Properties predicted by machine learning (not first-principles results).

When amorphous B56Mg20Co18Al6 oxide is calculated with ML-DFT (r2SCAN) (remark: a learned potential made the glass), the static dielectric constant is 6.4. When Mo3Sn (Pm-3n) is calculated with ML-r²SCAN, quasi-harmonic to first order, the r²SCAN orientation-averaged coefficient of linear thermal expansion at room temperature is 7 10⁻⁶/K.